Rough figures, taken from calculations and perturbed at random

| Formula | Symmetry | System | Theory | Remark | Result |
|---|---|---|---|---|---|
| tetragonal SrTiO3 | - | nearest-neighbour configuration of substitutional Na on the Sr site and the Sr monovacancy | approximate HSE06 | sensitive to the host's soft mode; the perfect host can distort, which the reference lacks | binding energy associated with Na_Sr(-1) + v_Sr(-2) → Na_Sr–v_Sr(-3) 0.01 eV |
| HfZrO4 | Pc | interstitial H atom directly beside one F atom in place of a host O atom, an ordered alloy | approximate HSE06 | - | defect-pair binding energy for F_O(+1) + H_i(-1) → F_O–H_i(0) 0.01 eV |
| wurtzite ZnO | - | nearest-neighbour pair of F substituting for O and Ga occupying one Zn site | approximate HSE06 | - | charge-neutral pair binding energy -1.46 eV |
| wurtzite AlN | P63mc | Ca on Al's site next to Mg on Al's site | approximate HSE06 | - | binding energy for E_F pinned at the conduction band's bottom -0.5 eV |